ML-DFT-r2SCAN predicts that a Lu3Pt gate on a-ZrO2 (remark: a learned potential made the glass) has a work of separation W_sep without relaxation of 4.44 J m⁻².

ML-DFT-r2SCAN predicts that the (010) surface of TiMn2Ga3 in Cmmm has an electron work function of 4.25 eV.